compound, space group, functional, predicted band gap [eV]
Ca4Mg6Al3Sb2Se20, "Pm, No. 6", ML-r2SCAN+rVV10, 0.07
Y-Mg-Pb compound Y2Mg3Pb3, "P63/mcm, No. 193", ML-r²SCAN, 0.00